A fitted model's guesses for possibly hypothetical materials.

W60Ta16Hf24 amorphous alloy by ML-DFT (r2SCAN) (remark: a learned potential made the glass) -> formation energy 0.27 eV/atom
K2HfSi3O9 in P63/m by ML-DFT (r2SCAN) -> predicted Eg 5.65 eV
monolayer WSe2 in contact with Ag(111) by ML-r2SCAN+rVV10 -> rigid work of separation 0.64 J m-2
Sr6Cd9Re3O22 in P4/mmm, (103) surface by ML-RPBE -> ΔE_O (RPBE) -0.14 eV